Formula & Theory & Remark & Hole barrier from the first layer into the second [eV] \\
\hline
Sr$_{0.5}$Pb$_{0.5}$HfO$_{3}$–potassium niobate heterointerface, (001) orientation, at the in-plane lattice constant of Sr$_{0.5}$Pb$_{0.5}$SnO$_{3}$ & an ML model of a dielectric-dependent hybrid + SOC & this method failed a lab check & 0.6 \\